Machine-learning estimates, not calculations

[ML-estimated HSE06] diamond-cubic Ge (space group Fd-3m), complex of interstitial Cu and interstitial Mn (remark: shallow levels aren't counted): position of the +1/0 level above the VBM = 0.66 eV